Surrogate-model predictions for materials that may not exist (not first-principles results)

## orthorhombic Sr2ZrSe2O2 in Ama2
ML-r2SCAN+rVV10 results
hole DOS mass mdh: 1.2 m₀

## trigonal Ce2GeCl2 in P-3m1
ML-r2SCAN+rVV10 results
hole DOS mass mdh: 21 m₀

## Hg4MnTe5 in I-4
ML-r2SCAN+rVV10 results
hole DOS mass mdh: 1.3 m₀

## monoclinic Ca4MgO5 in Cm
ML-r2SCAN+U results
hole DOS mass mdh: 3.3 m₀